Estimated by a model fitted to DFT

When W in interstitial configuration in the +2 charge state in BeO (wurtzite) is calculated with surrogate r2SCAN, the kinetic barrier to long-range diffusion is 2.4 eV.
When Lu_int with charge +1 in α-Al2O3 is calculated with surrogate r2SCAN, the migration barrier is 2.6 eV.
We ran ML-estimated r2SCAN on Ni on Zr moving with a neighbouring V_Zr, q = +2 in ZrO2 (tetragonal) and found that its rate-limiting migration barrier is 3.28 eV.
When interstitial S atoms in the +2 charge state in C (diamond-cubic) is calculated with ML-estimated HSE06, the diffusion barrier is 2.48 eV.
When Nb migration by the vacancy mechanism in ZnO (space group P63mc) (wurtzite, on Zn's site, paired with a vacancy of Zn, charge 0) is calculated with ML-HSE06, the migration barrier is 1.59 eV.
When interstitial Sn atoms with charge +2 in ZnSe (space group F-43m) (zinc-blende) is calculated with estimated r2SCAN, the migration enthalpy is 0.96 eV.
When the interstitial Cr atom [0] in BN (space group F-43m) (zinc-blende) is calculated with ML-estimated r2SCAN, the rate-limiting migration barrier is 1.72 eV.
When interstitial S with charge +4 in GeO2 (space group P42/mnm) (rutile) is calculated with estimated r2SCAN, the migration enthalpy is 2.19 eV.
We ran ML-HSE06 on vacancy-assisted Lu on Mg sites (with V_Mg) carrying total charge -1 in MgO (space group Fm-3m) (rock-salt) and found that its migration barrier is 2.98 eV.
When Ga on Si moving with a neighbouring V_Si in charge state -2 in silicon is calculated with estimated r2SCAN, the migration barrier is 1.2 eV.
When interstitial Zr diffusion in ZnS (space group F-43m) (zinc-blende, charge +4) is calculated with ML-predicted r2SCAN, the migration barrier is 1.9 eV.
When S_i in charge state -2 in zinc-blende GaSb is calculated with estimated r2SCAN, the migration energy is 1.12 eV.